* amorphous Ge5Te38Se57: ML-r2SCAN+rVV10 (remark: a learned potential made the glass) mass density (ρ) 4.92 g/cm³
* a-(SiO₂)₀.₈₅(HfO₂)₀.₀₈(TiO₂)₀.₀₇: ML-r2SCAN+rVV10 (remark: a learned potential made the glass) mass density (ρ) 2.72 g/cm³
* Fe₆₁Co₁₇Ni₈P₁₄ amorphous alloy (at.%): ML-r2SCAN meta-GGA (remark: a learned potential made the glass) mass density (ρ) 7.57 g/cm³
* amorphous As69In16Al15 oxide: ML-r2SCAN+rVV10 (remark: a learned potential made the glass) mass density (ρ) 4.33 g/cm³
* a-(B₂O₃)₀.₂₈₅(SiO₂)₀.₅₄₂(La₂O₃)₀.₁₀₄(TiO₂)₀.₀₆₉: ML-r2SCAN+rVV10 (remark: a learned potential made the glass) mass density (ρ) 3.01 g/cm³
* a-(Al₂O₃)₀.₃₇(GeO₂)₀.₄₂₅(Ta₂O₅)₀.₂₀₅: ML-r2SCAN+rVV10 (remark: a learned potential made the glass) mass density (ρ) 4.96 g/cm³
* a-Hf<sub>0.7</sub>Lu<sub>0.25</sub>Ta<sub>0.05</sub>O<sub>1.9</sub>: ML-r2SCAN+rVV10 (remark: a learned potential made the glass) mass density (ρ) 9.38 g/cm³
* a-(La₂O₃)₀.₃₃₃(TiO₂)₀.₄₄(HfO₂)₀.₂₂₇: ML-r2SCAN+rVV10 (remark: a learned potential made the glass) mass density (ρ) 6.13 g/cm³